{"compound": "CoZr7O16", "space_group": "P1", "method": "ML-GW (G₀W₀@r2SCAN)", "predicted band gap [eV]": 2.13}
{"compound": "TiNb8Al2Ga6P7", "space_group": "P4mm", "method": "ML-DFT-HSE06", "predicted band gap [eV]": 0.00}
{"compound": "Sn4GeSe2", "space_group": "P-3m1", "method": "ML-DFT-HSE06", "predicted band gap [eV]": 0.00}
{"compound": "N18H10F4", "space_group": "P-1", "method": "ML-DFT-HSE06", "predicted band gap [eV]": 5.55}
{"compound": "Cs2HgSnSe4", "space_group": "C2/c", "method": "ML-DFT-HSE06", "predicted band gap [eV]": 2.02}
{"compound": "CoAs", "space_group": "I4/mmm", "method": "ML-DFT-HSE06", "predicted band gap [eV]": 0.00}
{"compound": "InAsS", "space_group": "Cmcm", "method": "ML-DFT-HSE06", "predicted band gap [eV]": 0.00}
{"compound": "Na4Zr5O12", "space_group": "P-3m1", "method": "ML-G0W0 with spin-orbit coupling", "predicted band gap [eV]": 5.16}